Please note that all values here are machine-learned estimates of the indicated method's results, not actual calculations or measurements. Some random noise has been added.

Property: segregation energy (dopant energy at the best interface site minus that inside the semiconductor); system: Au at an interstitial site at the interface of Si(111) with an overlayer of Ta2Co (remark: an idealized interface); surrogate r2SCAN value: -2.9 eV.
Checked the surrogate HSE06 interstitial trapping energy (energy before capture minus energy after, neutral charge states throughout) for the complex formed when one Hf atom in an interstitial position joins the N4V cluster in silicon and got 1.5 eV.
Within the surrogate HSE06 approximation, the pair binding strength (energy by which the neutral pair lies below its separate neutral constituents) for one N atom in place of a host Si atom directly beside the Al_i defect in SiGe, ordered as zinc blende (the real alloy is random) takes the value 3.1 eV.
The entry for the Cr(110)/ZrO2(111) (baddeleyite structure) interface with H at 4.0 atoms per nm² (remark: not checked against measurements) records the surrogate r2SCAN relaxed separation work as 1.72 J/m².
Modelling the complex formed when interstitial H joins a monovacancy with one C substituted in its first shell in silicon (remark: all defects neutral) with surrogate HSE06, one finds that the binding energy of the added interstitial is about 2.9 eV.
With exchange and correlation described by surrogate HSE06, the interstitial trapping energy for the defect in Si made by adding a single Au interstitial to a vacancy whose nearest neighbours include two Ga (remark: all defects neutral) is about 5.0 eV.
The binding energy (separated minus paired, all defects neutral) that surrogate HSE06 assigns to the H_i defect and As substituting for O on neighbouring sites in polar orthorhombic HfO2 is about 2.3 eV.
We report the surrogate r2SCAN relaxed separation work (lower of the values for leaving the impurity on the film or on the substrate) for Zn(0001) deposited over 12.9 O atoms per square nanometre on W2C(101) (ζ-Fe2N structure) (remark: not checked against measurements) as 0.34 J/m2.
